Crystal & Space group & Case & Functional & Formation enthalpy [eV] \\
\hline
InPtSb & F-43m & neutral Pt vacancy, Pt-rich & ML-r2SCAN & 1.30 \\
ScRhP & P-62m, No. 189 & neutral missing scandium atom (v_Sc), scandium chemical potential at its upper limit & ML-r2SCAN & 3.38 \\
V2PtC & P63/mmc & neutral Pt vacancy, Pt-rich & ML-r2SCAN & 2.14 \\
Nb3Cu4Si2 & P-62m & neutral Si vacancy, Si-rich & ML-r2SCAN & 3.17 \\